K$_4$NdDy$_3$Te$_8$ (R-3m), neutral Dy-site vacancy, Dy-rich growth conditions by ML-r²SCAN+rVV10 -> formation energy 7.45 eV
MgZnSn$_4$Pt$_{18}$ (I4/mmm) by ML-r²SCAN -> formation energy per atom -0.43 eV/atom
Fe(110) on LiF(110) (rock salt structure) by ML-r²SCAN+rVV10 with HSE06 band edges -> Schottky barrier to the conduction band 5.52 eV
zirconyl sulfate (ZrO(SO$_4$)) (C2/c) by ML-r²SCAN+U and HSE06 -> static dielectric constant κ 11.0
interface of In$_{0.4375}$Al$_{0.5625}$As with InP$_{0.8125}$Sb$_{0.1875}$ grown on InAs(001) by ML-HSE06 with spin–orbit coupling (remark: this method failed a lab check) -> CBO (second layer relative to the first layer) -0.32 eV
film of RuAl on Si(001) by ML-r²SCAN with HSE06 band edges (remark: this method failed a lab check) -> Schottky barrier to the conduction band 0.63 eV
non-crystalline Sb$_{0.2}$Te$_{0.52}$S$_{0.28}$ by ML-r²SCAN+rVV10 (remark: a learned potential made the glass) -> elastic modulus (E) 19.8 GPa
CuScOTe (001) (P4/nmm) by ML-r²SCAN -> surface energy γ 0.56 J/m²
Pd(100)/KBr(110) by ML-r²SCAN+rVV10 (remark: this method failed a lab check) -> work of separation W$_{sep}$ 0.73 J/m²
In0.9375Al0.0625As0.875Sb0.125/In0.25Al0.75As0.3125Sb0.6875 on GaSb(001) by ML-HSE06 with spin–orbit coupling (remark: this method failed a lab check) -> VBO (first layer relative to the second layer) -0.07 eV
interface of Al$_{0.4375}$Ga$_{0.5625}$As with GaP$_{0.75}$Sb$_{0.25}$ grown on Ge(110) by ML-HSE06 with spin–orbit coupling (remark: this method failed a lab check) -> CBO (second layer relative to the first layer) -0.04 eV
interface of In$_{0.6875}$Al$_{0.3125}$As$_{0.6875}$Sb$_{0.3125}$ with GaSb grown on AlAs$_{0.25}$Sb$_{0.75}$(001) by ML-HSE06 with spin–orbit coupling (remark: this method failed a lab check) -> CBO (second layer relative to the first layer) 0.48 eV
Tb$_6$Pm$_2$Al$_9$ (P4mm) by ML-r²SCAN -> resistivity ρ at 300 K 49 μΩ-cm
V$_4$WSb$_4$ (I4/m) by ML-r²SCAN -> predicted E$_g$ 0.00 eV
In0.4375Al0.5625As0.5Sb0.5/InAs on CdS0.625Te0.375(110) by ML-HSE06 with spin–orbit coupling (remark: this method failed a lab check) -> VBO (first layer relative to the second layer) 0.13 eV
La4YMg23 (Pnma) by ML-r²SCAN -> resistivity ρ at 300 K 73 μΩ-cm